## Hf1 S5 Sn1 Sr1 (P21/c), S_{Hf} defect
ML-r2SCAN with HSE06 band edges results
remark: further charges may be stable
(+/0) donor level above the valence band: 0.66 eV

## B1 C2 Cs1 O10 Sr2 (I-42d), Al_{Cs} defect
ML-r2SCAN with HSE06 band edges results
remark: further charges may be stable
(+/0) donor level above the valence band: 4.06 eV

## Ca6 O8 Zr1 (Fm-3m), Sn_{Zr} defect
ML-HSE results
remark: further charges may be stable
(+/0) donor level above the valence band: 0.55 eV

## Ca2 O10 Si2 Sn1 Ti1 (P-1), P_{Si} defect
ML-HSE results
remark: further charges may be stable
(+/0) donor level above the valence band: 3.96 eV

## Cd1 Li2 Mg1 P2 (P-4m2), Rh_{Li} defect
ML-r2SCAN+rVV10 with HSE06 band edges results
remark: further charges may be stable
(+/0) donor level above the valence band: 0.79 eV

## Ca3 Ge3 O12 Sc2 (Ia-3d), Si_{Ca} defect
ML-r2SCAN with HSE06 band edges results
remark: further charges may be stable
(+/0) donor level above the valence band: 3.62 eV

## Ca1 O6 Ta2 (C2/m), Cl_{O} defect
ML-r2SCAN with HSE06 band edges results
remark: further charges may be stable
(+/0) donor level above the valence band: 4.55 eV

## Ge1 Se4 Sr2 (Ama2), Sb_{Ge} defect
ML-HSE results
remark: further charges may be stable
(+/0) donor level above the valence band: 1.87 eV